* aluminum arsenide Al3As4 (space group #215): ML-r2SCAN+rVV10 Q_LSP (−ε′/ε″) at 633 nm 0.03
* HfZr9Sc2Ag (space group P1): ML-DFT-r2SCAN Q_LSP (−ε′/ε″) at 633 nm 0.18
* Sr-Mg-Cu compound Sr6MgCu2 (space group #71): ML-DFT-r2SCAN Q_LSP (−ε′/ε″) at 633 nm 1.16
* ytterbium aluminum nickel sulfide Yb3Al4Ni2S6 (space group #139): ML-DFT-r2SCAN Q_LSP (−ε′/ε″) at 633 nm 0.00
* Mg-Rh-Pd compound Mg4Rh2Pd (space group #166): ML-DFT-r2SCAN Q_LSP (−ε′/ε″) at 633 nm 0.52
* SrPd2ZrAl (space group P4/nmm): ML-DFT-r2SCAN Q_LSP (−ε′/ε″) at 633 nm 0.25
* copper aluminum silicide Cu14AlSi (space group #38): ML-DFT-r2SCAN Q_LSP (−ε′/ε″) at 633 nm 1.31
* Hf-Y-Nb-Au compound HfYNbAu (space group #99): ML-DFT-r2SCAN Q_LSP (−ε′/ε″) at 633 nm 0.30
* NiCGe (space group F-43m): ML-DFT-r2SCAN Q_LSP (−ε′/ε″) at 633 nm 0.07
* Ba-Th-Pd-Au compound Ba2ThPd4Au8 (space group #115): ML-DFT-r2SCAN Q_LSP (−ε′/ε″) at 633 nm 0.12
* Ga-Cu-Au compound Ga3Cu4Au2 (space group #12): ML-DFT-r2SCAN Q_LSP (−ε′/ε″) at 633 nm 0.95
* La-Pd-In compound La3PdIn2 (space group #164): ML-DFT-r2SCAN Q_LSP (−ε′/ε″) at 633 nm 0.10
* Fe3 Hf3 Mg5 Si5 Sn2 (space group #115): ML-DFT-r2SCAN Q_LSP (−ε′/ε″) at 633 nm 0.00
* Fe-Be-Ga compound Fe6BeGa2 (space group #6): ML-DFT-r2SCAN Q_LSP (−ε′/ε″) at 633 nm 0.16
* F1 Ge2 Pt3 (space group #26): ML-DFT-r2SCAN Q_LSP (−ε′/ε″) at 633 nm 0.01
* Cs-Mg-Au compound CsMgAu6 (space group #25): ML-DFT-r2SCAN Q_LSP (−ε′/ε″) at 633 nm 0.97
* Lu-Y-Al compound Lu3YAl8 (space group #156): ML-DFT-r2SCAN Q_LSP (−ε′/ε″) at 633 nm 0.00
* Ba-Rh-Cu compound Ba2RhCu (space group #160): ML-DFT-r2SCAN Q_LSP (−ε′/ε″) at 633 nm 0.03
* Sc-Zr-In compound ScZrIn (space group #166): ML-DFT-r2SCAN Q_LSP (−ε′/ε″) at 633 nm 0.05
* Y2Zn6Bi (space group P-3m1): ML-DFT-r2SCAN Q_LSP (−ε′/ε″) at 633 nm 0.27
* Pt2PdGa (space group I4/mmm): ML-DFT-r2SCAN Q_LSP (−ε′/ε″) at 633 nm 0.19
* Ca-Rh-Zn compound CaRh2Zn3 (space group #191): ML-DFT-r2SCAN Q_LSP (−ε′/ε″) at 633 nm 0.25
* Ca-Ir-V-Ga compound CaIrVGa (space group #38): ML-DFT-r2SCAN Q_LSP (−ε′/ε″) at 633 nm 0.06
* V-Cr-Mn-Al compound VCrMnAl (space group #216): ML-DFT-r2SCAN Q_LSP (−ε′/ε″) at 633 nm 0.01